Rough figures, taken from calculations and perturbed at random.

Approximate r2SCAN+rVV10 with HSE06 band edges puts the electron barrier from the lower sheet into the upper for a vertical phosphorene/CdI2 heterostructure of monolayers at 0.4 eV.
Estimated work of separation for R3m GeTe(11-20) on Fm-3m KBr(100) (approximate r2SCAN+rVV10): 0.00 J/m².
For the vacancy formation energy of Ag migration by the vacancy mechanism in Nb (Im-3m, bcc, on Nb's site, paired with a vacancy of Nb), approximate r²SCAN yields 2.8 eV.
Question: For F on O's site next to F on O's site in anatase TiO2 (I41/amd), what is the binding energy (positive if they attract) (between neutral defects) in approximate HSE? Answer: -0.3 eV.
[approximate HSE] The transition level above valence band (+2/0) for the (Si_Y–Ge_Y) defect complex in cubic Y2O3 (Ia-3, No. 206) is about 3.2 eV.
With exchange and correlation described by approximate r2SCAN+rVV10 with HSE06 band edges, the conduction offset (film less substrate) for P21/m PbTi3O7(001) on F-43m BeS(111)B is -1.72 eV.
The approximate r²SCAN functional places the upper bound on the migration barrier (in all three dimensions) for diffusion of interstitial phosphorus in zircon-type ZrSiO4 (I41/amd, No. 141, singly negative) at 1.68 eV.
Method: approximate HSE06 + spin-orbit coupling; property: shift of the electron barrier; structure: As for Si in plane 4 (site 1, with 4 Si as neighbours) at a contact of amorphous Zr0.50Si0.50 on Si, sample 1; value: about -1.00 eV.
The value we adopt for the approximate HSE binding energy (positive if they attract) (between neutral defects) of Ca on La's site next to Mg on Al's site in rhombohedral LaAlO3 (R-3c) is 0.08 eV.
Question: For the (Sn_Ga–Ca_Ga) defect complex in GaN, what is the binding energy (positive if they attract) (Fermi level at the valence band's top) in approximate HSE? Answer: about 0.00 eV.
In this work, the energy relative to the main interface site (in place of Ga, in the interior of Al0.5Ga0.5As) for Be in place of Al or Ga at the interface of Al0.5Ga0.5As on GaAs(001) (1.56×10¹⁴ per cm²) at the approximate r²SCAN level is 0.18 eV.
Using approximate r²SCAN, we find that the binding energy (positive if they attract) (K_Sn(-1) + v_Sn(-2) → K_Sn–v_Sn(-3)) for the (V_Sn–K_Sn) defect complex in romarchite (SnO) is -0.04 eV.
With the approximate r²SCAN functional, the segregation energy (from the interior of Si) for interstitial Cu at the Si/Si0.75Ge0.25(001) interface (1.66×10¹⁴ atoms/cm²) (remark: the alloy is an ordered stand-in) works out to about -0.04 eV.
Next is diffusion of interstitial gold in bulk 2H-MoS2 (P63/mmc, No. 194, singly positive) (remark: r2SCAN's barrier changed by -0.11 eV from the smaller supercell to the larger, so it may not be converged in the cell's size), where approximate r²SCAN puts the migration barrier (within the (0 0 1) plane) at 0.32 eV.
Next is the (H_i–N_O) defect complex in rutile GeO2 (P42/mnm, No. 136) (remark: N_O–H_i(+6) can rearrange into a lower defect; N_O–H_i(+6) may not be converged; the host may rearrange around N_O–H_i(+6)), where approximate HSE puts the metastable transition level below conduction band (+6/+5) at 3.93 eV.
Note on a Σ11(113) grain boundary in Ir with substitutional P at the loose site: segregation energy per defect with approximate LDA (VASP, on a learned potential's structure) is about -1.44 eV.
In this work, the segregation energy per defect for the Ru(11-23) GB with P_i at site 2 at the approximate r2SCAN (VASP, on a learned potential's structure, cutoff ev: 450, mesh ang: 32, semicore: True) level is -2.09 eV.
With the approximate r²SCAN functional, the binding energy (positive if they attract) (Hf_Al(+1) + N_i(-3) → Hf_Al–N_i(-2)) for the (N_i–Hf_Al) defect complex in AlN works out to 2.63 eV.
